formula, symmetry, case, method, remark, result
"film of GaAs (110) on monoclinic BiVO4 (110), lattice match 3", -, -, ML-r2SCAN+rVV10 with HSE06 band edges, -, valence offset (film less substrate) 2.28 eV
amorphous Zn55Si28Sb17 oxide, -, -, ML-r²SCAN, a learned potential made the glass, static dielectric constant 10.3
Cd(OH)2, "P2_12_12_1, orthorhombic", -, ML-HSE, -, electronic permittivity 3.06
"HfH2 (101)/Cu (110) junction, lattice match 4", -, -, ML-r2SCAN+rVV10, this method failed a lab check, work of separation 2.61 J/m²
LaNi2AsP, "P4/nmm, tetragonal", -, ML-r²SCAN, -, formation energy -1.02 eV per atom
"a-SiO2/(Sr,Hg)O_x/a-HfO2 (Sr:Hg = 75:25 in the interlayer)", -, -, ML-r²SCAN, a learned potential made the glass; this method failed a lab check; the HfO2 is largely crystalline, threshold shift -1.199 V
MgScGaS4, P4122, (110) surface, ML-r2SCAN+rVV10, -, ionization potential 6.24 eV
Ca13Mn2Ni2Ir14 (1-10), "P-1, triclinic", -, ML-r²SCAN, -, work function 2.84 eV
Rh3AuSeBr8, R-3c, -, ML-r2SCAN+rVV10, -, hole mass 3.22 m_e
Rh, -, dilute-limit Ge incorporation, ML-r²SCAN, -, heat of solution from its element -0.80 eV
Cs2GaF5, "P4/mmm, tetragonal", -, ML-r²SCAN, -, formation energy -3.04 eV per atom
"amorphous SiO2/HfO2 with an oxide layer of Ta, at 3.6×10¹⁴ cations/cm²", -, -, ML-r²SCAN, a learned potential made the glass; this method failed a lab check; the HfO2 is largely crystalline, threshold shift -0.220 V
HfS3 (001)/WSe2 (0001) junction, -, -, ML-r2SCAN+rVV10, this method failed a lab check, work of separation 0.31 J/m²
Co2MnTa2O8, "C2/c, monoclinic", "interstitial Co diffusion, ion charge: 2, path: the easiest", ML-HSE06 on a learned potential's paths, -, migration barrier 1.27 eV
Rb3Ga3AgBiBr14, "Pmmm, orthorhombic", -, ML-r2SCAN+rVV10, -, mean electron effective mass 0.89 electron masses
CaAlO2, "P2_1/c, monoclinic", -, ML-r²SCAN, -, estimated band gap 0.74 eV
Ba2Au6Sn3, "P-62m, hexagonal", -, ML-r²SCAN, -, bulk modulus 64 GPa
F-43m LiZnN(110) on R-3c AlF3(01-12), -, -, ML-r2SCAN+rVV10 with HSE06 band edges, -, valence offset (film less substrate) 6.53 eV
68.7SnO2-20.5Ga2O3-10.8GeO2 glass (mol%), -, -, ML-r²SCAN, a learned potential made the glass, static dielectric constant 13.3
Ta0.7Ti0.3O2.079N0.181 glass, -, -, ML-r²SCAN, a learned potential made the glass, static dielectric constant 22.9
Cs2CuMnS4, "Fddd, orthorhombic", -, ML-r2SCAN+rVV10, -, plasma frequency 0.98 eV
RaHf(PO4)2, R-3m, -, ML-r²SCAN, -, shear modulus 41.4 GPa
LaYS2F2, "P4mm, tetragonal", -, ML-r²SCAN, -, shear modulus 53 GPa
"CaSnO3/PbHfxTi1−xO3 (x = 0.5) interface, coherently strained to (001)-oriented NdGaO3", -, -, an ML model of a dielectric-dependent hybrid with spin–orbit coupling, this method failed a lab check, electron barrier from the first layer into the second -0.36 eV
As14Ge11Si10Te65 glass, -, -, ML-r2SCAN+D3, a learned potential made the glass, formation energy 0.07 eV/atom
68.4SiO2-25.7La2O3-5.9Nb2O5 glass (mol%), -, -, ML-r2SCAN with HSE06's shift, a learned potential made the glass; this method failed a lab check, estimated Tauc gap 5.00 eV
75SiO2-21.2Y2O3-3.8La2O3 glass (mol%), -, -, an ML model of a learned potential, -, density 3.56 g/cm³
amorphous SiO2/HfO2 with an oxide layer of 50% Sr and 50% W, -, -, ML-r²SCAN, a learned potential made the glass; this method failed a lab check; the HfO2 is largely crystalline, threshold shift -0.662 V
ScInO3, "P6_3cm, hexagonal", -, ML-r²SCAN, -, mean electron effective mass 0.40 electron masses
single-layer HfS2 on a Zn (0001) electrode, -, -, ML-r2SCAN+rVV10, -, unrelaxed work of separation 0.47 J/m²
amorphous Si75B21Al4 oxide, -, -, ML-r2SCAN+rVV10, a learned potential made the glass, formation energy -2.90 eV/atom
"SrHfO3/NaNbO3 interface, coherently strained to (001)-oriented SrTiO3", -, -, an ML model of a dielectric-dependent hybrid with spin–orbit coupling, this method failed a lab check, electron barrier from the first layer into the second -2.69 eV